Estimated by a model fitted to DFT

ferroelectric orthorhombic HfO2, C atom at an interstitial site beside B substituting for Hf
functional: surrogate HSE06
complex binding energy for total charge -4: 1.06 eV

4H-SiC, Ti occupying one Si site as a nearest neighbour of Te occupying one C site
functional: estimated HSE06
binding energy of the pair in charge state 0: 1.15 eV